Neural-network predictions for real and hypothetical materials (not calculations).

Formula & Space group & Functional & Visible light transmittance of a 10 nm film [%] \\
\hline
LaAu4Ga & I4/mmm & ML-r2SCAN & 30 \\
Sr2Zn4PtSi3 & P-4m2 & ML-r2SCAN & 23 \\
Ga8Cu35Rh14Pb4 & P63mc & ML-r2SCAN & 24 \\
trigonal Al$_2$FeMg$_5$Pt$_{13}$ & P$\bar{3}$1m & ML-r2SCAN & 20 \\
tetragonal Au$_7$Cu$_4$Ge & P4/mmm & ML-r2SCAN & 36 \\
SrRhSi & P4/nmm & ML-r2SCAN+rVV10 & 43 \\
cubic CaGaPdZn$_2$ & Im$\bar{3}$ & ML-r2SCAN & 32 \\
trigonal MgMnO$_4$Pt$_2$ & P3m1 & ML-r2SCAN & 65 \\
Ba3Mg2In4 & C2/m & ML-r2SCAN & 30 \\
LaHg6Si & R-3m & ML-r2SCAN & 20 \\
monoclinic InSi$_{31}$Y$_{16}$ & C2/m & ML-r2SCAN & 21 \\
trigonal Au$_8$Ba$_3$Sc & P3m1 & ML-r2SCAN & 39 \\
trigonal CaGa$_2$SrZn$_2$ & P$\bar{3}$m1 & ML-r2SCAN & 28 \\
rhombohedral SSb$_3$Y$_8$Zn$_4$ & R$\bar{3}$m & ML-r2SCAN & 37 \\
hexagonal AuIr$_3$Si$_2$ & P6/mmm & ML-r2SCAN & 29 \\
orthorhombic Co$_5$Mg$_2$Zn & Pbam & ML-r2SCAN & 26 \\